Estimated by a model fitted to DFT

ML-DFT-HSE06 run on aluminum nitride (AlN), Mn–Br defect pair (Mn_Al–Br_N) (remark: shallow levels aren't counted) finished: ε(1+/0) − Ev = 4.74 eV
surrogate DFT-HSE06 run on monoclinic HfO2 (P21/c), Ti on Hf's site next to interstitial H finished: pairing energy for EF at midgap (energy released on pairing) = 0.2 eV